Calculated results with some random noise added

Formula  Symmetry  Case  Method  Remark  Result
monoclinic HfO2  P21/c  Al on Hf's site next to La on Hf's site  approximate HSE  the host may rearrange around Al_Hf–La_Hf(0)  binding energy (positive if they attract) (Al_Hf(0) + La_Hf(0) → Al_Hf–La_Hf(0)) 2.18 eV
silicon  -  As–vacancy defect pair (AsSi–VSi)  approximate HSE  -  binding energy (positive if they attract) (Fermi level at the valence band's top) 0.63 eV
β-Ga2O3  C2/m  Al on Ga's site next to F on O's site  approximate HSE  -  binding energy (positive if they attract) (between neutral defects) -0.46 eV
2H-MoS2  P63/mmc  P on S's site next to W on Mo's site  approximate HSE  -  binding energy (positive if they attract) (between neutral defects) -0.13 eV